These calculated values have been blurred a little, so none is exact

crystal, symmetry, case, theory, remark, position of the -3/-4 level above the VBM [eV]
HfZrO4, Pc, "tantalum substituting for hafnium, an ordered alloy", approximate HSE06, some electrons of Ta_Hf(-3) may be the host's own; some electrons of Ta_Hf(-4) may be the host's own, 5.36